Estimates, from a fitted model

# ML-estimated resistivity [μΩ cm]; ML-estimated θ_D [K]
AlGe3 is 31.7 325
Pd<sub>9</sub>Cu<sub>2</sub>Rh is 14.4 291
ScMg<sub>2</sub>Sn is 18.5 374
niobium diphosphide (NbP<sub>2</sub>) is 66 601
NdPFe is 225 344
SCo<sub>2</sub>Al<sub>9</sub> is 74 480
GdAl<sub>0.99</sub>Si<sub>1.01</sub> is 76 399
Y<sub>3</sub>Si<sub>4</sub>Ir<sub>4</sub> is 137 325
Mg<sub>2</sub>N is 15.7 572
Al<sub>4</sub>Mo is 80 527
GdPt<sub>3</sub>B is 38.1 265
NdAl₄Sn₂Au is 46.0 287
Na<sub>2</sub>SnBi is 83 166
Ir<sub>1.08</sub>Ge<sub>0.99</sub>Si<sub>0.01</sub> is 106 208
Pm-3m Ga<sub>3</sub>FeN is 172 364
GaPdO2 is 5.3 444
Cr3Bi is 236 269
Ni<sub>3.48</sub>Si<sub>0.52</sub> is 18.5 469
Ta<sub>0.14</sub>Hf<sub>0.86</sub>C is 33.1 560
CaInPd is 19.8 226
DyMgSi is 73 369
TmRu<sub>2</sub>P<sub>2</sub> is 45.2 365
W<sub>3</sub>P is 97 313
Sm(CoAl)<sub>2</sub> is 37.6 389
Ga<sub>2</sub>Co is 23.3 411
PrFe<sub>2</sub>B<sub>2</sub> is 71 442
R-3m Ge<sub>4</sub>As<sub>3</sub> is 44.5 306
RuGe<sub>0.1</sub>Sc<sub>2</sub>Te<sub>0.9</sub> is 120 289
LaBPt<sub>3</sub> is 27.8 261
PtRu<sub>4</sub> is 12.5 458
Ti<sub>2</sub>SiC is 25.9 714
Dy4InMn2Ge4 is 139 281